Task: estimate the ML-r²SCAN result for Al4BeSbAs3Te (Cm, No. 8) (temperature: 300).
Answer: mean lattice thermal conductivity with one isotope of each element at 300 K by the Boltzmann equation in r2SCAN 37 W/(m K)

Task: estimate the ML-r²SCAN result for AuRhNiLu (R3m, No. 160).
Answer: estimated band gap 0.00 eV

Task: estimate the ML-r²SCAN result for an isolated Sn impurity in molybdenum.
Answer: heat of solution from its element 0.58 eV

Q: What does ML-r2SCAN+rVV10 with HSE06 band edges give for Sb_Ge in AlSr2GeP (P21/m, No. 11) (remark: further charges may be stable)?
A: The transition level above valence band (0/-1) is 0.83 eV.